ML estimates for known or invented materials (not simulated directly):

Y_Cd in ordered CdSnAs0.5P1.5 [C2, No. 5] was studied in ML-HSE06 hybrid DFT (remark: further charges may be stable), where its (0/+1) defect level above the top of the valence band equals 0.98 eV.
Zn4Mg4La5 [I4/m, No. 87] was studied in ML-r2SCAN meta-GGA, where its E_f equals -0.21 eV/atom.
AlPd2Na2 [R-3m, No. 166] was studied in ML-r2SCAN+rVV10, where its shear modulus equals 14.4 GPa.
amorphous As21Ca15Se39Te25 was studied in ML-r2SCAN+rVV10 (remark: a learned potential made the glass), where its Young's modulus of elasticity equals 20.8 GPa.